Machine-learning estimates, not calculations

Crystal, Space group, Case, Functional, Result
o-HfO2, No. 29, Te_O-Te_O associate, surrogate HSE, E_bind (isolated defects minus complex) for (Te_O–Te_O)^+4 from Te_O^+2 + Te_O^+2 0.96 eV
monoclinic ZrO2, -, W_Zr-Ca_Zr associate, ML-predicted HSE, E_bind (isolated defects minus complex) for (Ca_Zr–W_Zr)^-3 from Ca_Zr^-2 + W_Zr^-1 -0.25 eV
CuAu-I ordered InGaAs2, -, "Cu_i-Zn_In associate, long-range-ordered alloy", estimated HSE, E_bind (isolated defects minus complex) for Fermi energy at the valence band edge 0.47 eV
wurtzite GaN, P63mc, Sn on Ga's site next to interstitial C, ML-predicted HSE, E_bind (isolated defects minus complex) for Fermi energy at the conduction band edge 0.63 eV
diamond (C), -, Be_C-Be_C associate, estimated HSE, E_bind (isolated defects minus complex) for Fermi energy at mid-gap 0.98 eV
beta-Si3N4, No. 176, V_Si-Hf_Si associate, ML-estimated HSE, E_bind (isolated defects minus complex) for (Hf_Si–V_Si)^0 from Hf_Si^0 + V_Si^0 1.34 eV
diamond cubic Si, Fd-3m, B on Si's site next to interstitial Cl, surrogate HSE, E_bind (isolated defects minus complex) for Fermi energy at the conduction band edge 0.7 eV
4H-SiC, -, Te_Si-O_Si associate, estimated HSE, E_bind (isolated defects minus complex) for (O_Si–Te_Si)^-1 from O_Si^-1 + Te_Si^0 1.84 eV
Hf1 O4 Zr1, No. 7, "V_Hf-Y_Hf associate, long-range-ordered alloy", ML-estimated HSE, E_bind (isolated defects minus complex) for (Y_Hf–V_Hf)^-5 from Y_Hf^-1 + V_Hf^-4 -0.45 eV
wurtzite AlN, -, O_i-Zn_Al associate, surrogate HSE, E_bind (isolated defects minus complex) for Fermi energy at mid-gap 0.2 eV
zinc blende AlAs, -, Li_i-K_i associate, ML-estimated HSE, E_bind (isolated defects minus complex) for (K_i–Li_i)^0 from K_i^+1 + Li_i^+1 + 2 e⁻ -0.02 eV
bixbyite In2O3, Ia-3, Cl on O's site next to P on In's site, surrogate HSE, E_bind (isolated defects minus complex) for (Cl_O–P_In)^+1 from Cl_O^+1 + P_In^0 0.73 eV
α-Al2O3, R-3c, B on Al's site next to a vacancy of Al, estimated HSE, E_bind (isolated defects minus complex) for neutral defects 1.02 eV
zinc-blende GaAs, F-43m, La on Ga's site next to Mn on Ga's site, estimated HSE, E_bind (isolated defects minus complex) for (La_Ga–Mn_Ga)^-1 from La_Ga^0 + Mn_Ga^-1 0.1 eV
alpha-quartz SiO2, -, O_i-Be_Si associate, ML-estimated HSE, E_bind (isolated defects minus complex) for neutral defects 2.77 eV
wurtzite BeO, P63mc, P on Be's site next to a vacancy of Be, ML-predicted HSE, E_bind (isolated defects minus complex) for (P_Be–V_Be)^-3 from P_Be^-1 + V_Be^-2 -0.51 eV